amorphous Hf67N28Si5 at 2.225 g/cm³ / ML-r2SCAN+rVV10 (remark: a learned potential made the glass) / Young's modulus 163 GPa
Ge4Mo4As3P (space group Fm-3m) / ML-r2SCAN, quasi-harmonic to first order / mean linear thermal expansion at 300 K by r2SCAN 9 10⁻⁶/K
PdO2 (palladium(IV) oxide) (space group P2_1/c, monoclinic) / ML-HSE06 / predicted band gap 1.5 eV
HfSe2 monolayer contacted by Ir(111) / ML-r2SCAN+rVV10 with HSE06 band edges (remark: this method failed a lab check) / electron barrier 0.4 eV
Tl3InY2S6 (space group C2/m, monoclinic) / ML-HSE06 / predicted band gap 1.4 eV
a-Si-Mg-Sc-O (cation ratio Si:Mg:Sc = 51:43:6) / ML-r2SCAN (remark: a learned potential made the glass) / formation energy -3.0 eV/atom
CdTe (cadmium(II) telluride) (space group F-43m, cubic), lithium substituting for cadmium / ML-HSE06 (remark: further charges may be stable) / transition level above valence band (0/-1) 0.1 eV
amorphous W60Mg35Sc5 oxide / ML-r2SCAN+rVV10 (remark: a learned potential made the glass) / formation energy -2.5 eV/atom
Ag2BaSnSe4(010) [I222] covered by CaMg2N2(0001) [P-3m1] / ML-r2SCAN+rVV10 (remark: this method failed a lab check) / work of separation 0.5 J/m²
AuHf3 on amorphous Al2O3 / ML-r2SCAN (remark: a learned potential made the glass; this method failed a lab check) / effective work function 3.7 eV
SrCo3MoF12 (space group R-3) / ML-r2SCAN+U / bulk modulus 47 GPa
lacunar spinel GaMo4S8 (space group F-43m, cubic) / ML-r2SCAN+D4 / shear modulus 53 GPa
fcc zinc metal, dilute Ti dopant / ML-r2SCAN / heat of solution from its element -0.4 eV
amorphous indium-silicon-antimony-tellurium (21 at.% In, 18 at.% Si, 3 at.% Sb and 58 at.% Te) / ML-r2SCAN with HSE06's shift (remark: a learned potential made the glass; this method failed a lab check) / predicted Tauc gap 1.0 eV
Fm-3m TiN(100) on P21/c HfO2(10-1) / ML-r2SCAN+rVV10 with HSE06 band edges (remark: this method failed a lab check) / electron barrier 1.5 eV
Pb(HF2)2 (space group Aea2, orthorhombic), V_{F} migration, ion charge: -1, path: the easiest / ML-r2SCAN on a learned potential's paths / migration barrier 0.1 eV
monolayer SnSe2 on NiAl(110) / ML-r2SCAN+rVV10 / unrelaxed work of separation 4.5 J/m²
FeB (iron monoboride) (space group Cmcm, orthorhombic), (010) surface / an ML model of the study of adsorption in HSE06+D4 (starting from r2SCAN's structures) / adsorption energy of H by HSE06+D4 -0.2 eV
Ge/In0.1875Al0.8125As0.5625P0.4375 on Ge(001) / ML-HSE06 + SOC (remark: this method failed a lab check) / electron barrier from the first layer into the second 0.0 eV
film of amorphous Lu2O3 on InGaAs2 / ML-r2SCAN with hybrid band edges (remark: a learned potential made the glass; this method failed a lab check) / electron barrier 2.5 eV
Be4Te3Se (space group P-4m2, tetragonal), phosphorus substituting for selenium / an ML model of the study of a defect (r2SCAN, against HSE06's band edges) (remark: further charges may be stable) / defect's formation energy in mid-gap, under the growth that favours it -0.1 eV
beta-wolfram, dilute Mn dopant / ML-r2SCAN / heat of solution from its element 0.5 eV
Li2NiHfO4 (space group P2/c, monoclinic) / an ML model of an optimally tuned hybrid with spin-orbit coupling / predicted band gap 6.0 eV
Ni4TeSe3 (space group R3m, rhombohedral), neutral missing nickel atom, Ni-rich / ML-r2SCAN+rVV10 / formation energy 0.4 eV